Machine-learning estimates, not calculations

crystal, space group, system, theory, remark, result
monoclinic HfO2, -, Na_Hf substitutional defect with the Co interstitial as its nearest neighbour, ML-HSE06, shallow levels aren't counted, transition level below conduction band (0/-1) 3.62 eV
SiC, P63mc, "diffusing As interstitials with charge +1, 4H", ML-predicted r2SCAN, -, migration energy 2.31 eV
α-Al2O3, -, Cd on Al's site next to interstitial K, ML-predicted HSE06, -, binding energy (Fermi level at the valence band's top) 0.04 eV